Estimated by a model fitted to DFT

| formula | symmetry | system | functional | remark | result |
|---|---|---|---|---|---|
| β-Ga2O3 | C2/m | Ag on Ga's site next to Mo on Ga's site | ML-estimated HSE06 | shallow levels aren't counted | charge-state transition level (-/0) referenced to the VBM 2.83 eV |
| GaAs | - | complex formed by Re at the Ga position and Se at the As position | surrogate HSE06 | shallow levels aren't counted | charge-state transition level (0/+) referenced to the VBM 0.89 eV |
| beta-Si3N4 | P6_3/m | complex formed by the N self-interstitial and an interstitial O atom | ML-estimated HSE06 | shallow levels aren't counted | charge-state transition level (3-/2-) referenced to the VBM 3.85 eV |
| rutile TiO2 | P4_2/mnm | complex formed by Be at the Ti position and Ga at the O position | surrogate HSE06 | shallow levels aren't counted | charge-state transition level (2-/-) referenced to the VBM 2.69 eV |
| monoclinic HfO2 | P2_1/c | complex formed by Ba at the Hf position and the O self-interstitial | surrogate HSE06 | shallow levels aren't counted | charge-state transition level (2-/0) referenced to the VBM 1.88 eV |
| bixbyite In2O3 | Ia-3 | complex formed by La at the In position and Sr at the In position | surrogate HSE06 | shallow levels aren't counted | charge-state transition level (0/+) referenced to the VBM 0.48 eV |
| HfSiO4 | I4_1/amd | complex formed by I at the O position and Ti at the Hf position | ML-HSE06 | shallow levels aren't counted | charge-state transition level (2+/3+) referenced to the VBM 0.62 eV |
| theta-Al2O3 | C2/m | complex formed by Ni at the Al position and Ta at the Al position | surrogate HSE06 | shallow levels aren't counted | charge-state transition level (-/0) referenced to the VBM 5.2 eV |
| alpha-quartz SiO2 | P3221 | Na on Si's site next to interstitial Cu | estimated HSE06 | shallow levels aren't counted | charge-state transition level (2-/-) referenced to the VBM 4.12 eV |
| wurtzite BeO | P6_3mc | complex formed by As at the O position and Hf at the Be position | surrogate HSE06 | shallow levels aren't counted | charge-state transition level (3+/4+) referenced to the VBM 0.66 eV |
| ZnO | - | complex formed by Ti at the Zn position and an interstitial Li atom | surrogate HSE06 | shallow levels aren't counted | charge-state transition level (+/2+) referenced to the VBM 2.33 eV |
| InGaZnO4 | P2/m | complex formed by Ca at the Zn position and P at the O position, long-range-ordered alloy | ML-predicted HSE06 | shallow levels aren't counted | charge-state transition level (-/0) referenced to the VBM 2.25 eV |
| monoclinic ZrO2 | - | complex formed by F at the O position and Mo at the Zr position | surrogate HSE06 | shallow levels aren't counted | charge-state transition level (-/0) referenced to the VBM 5.1 eV |
| GaN | - | complex formed by Mn at the Ga position and Ta at the Ga position | estimated HSE06 | shallow levels aren't counted | charge-state transition level (0/+) referenced to the VBM 2.84 eV |
| h-BN | P6_3/mmc | complex formed by C at the N position and Ge at the B position | estimated HSE06 | shallow levels aren't counted | charge-state transition level (2-/0) referenced to the VBM 4.79 eV |
| MgO | - | complex formed by As at the Mg position and an interstitial Ni atom | ML-HSE06 | shallow levels aren't counted | charge-state transition level (2+/3+) referenced to the VBM 1.93 eV |
| 4H-SiC | P6_3mc | complex formed by Cl at the C position and an interstitial vanadium atom | ML-estimated HSE06 | shallow levels aren't counted | charge-state transition level (0/+) referenced to the VBM 2.31 eV |
| tetragonal SnO | - | complex formed by As at the Sn position and Cd at the Sn position | ML-HSE06 | shallow levels aren't counted | charge-state transition level (-/+) referenced to the VBM 0.24 eV |
| Si2N2O | Cmc21 | interstitial Be next to interstitial H | ML-HSE06 | shallow levels aren't counted | charge-state transition level (+/3+) referenced to the VBM 1.43 eV |
| tetragonal SrTiO3 | I4/mcm | complex formed by Li at the Sr position and a missing Sr atom | ML-predicted HSE06 | shallow levels aren't counted | charge-state transition level (-/0) referenced to the VBM 0.56 eV |
| cubic CeO2 | - | complex formed by Al at the Ce position and Si at the O position | surrogate HSE06 | shallow levels aren't counted | charge-state transition level (2-/-) referenced to the VBM 2.98 eV |
| 2H-WS2 | - | complex formed by Se at the S position and a missing W atom | surrogate HSE06 | shallow levels aren't counted | charge-state transition level (2-/-) referenced to the VBM 0.8 eV |
| AlN | - | complex formed by C at the N position and the N self-interstitial | ML-estimated HSE06 | shallow levels aren't counted | charge-state transition level (2+/3+) referenced to the VBM 0.46 eV |
| zinc-blende ZnS | F-43m | Si on Zn's site next to interstitial Cl | surrogate HSE06 | shallow levels aren't counted | charge-state transition level (-/+) referenced to the VBM 2.77 eV |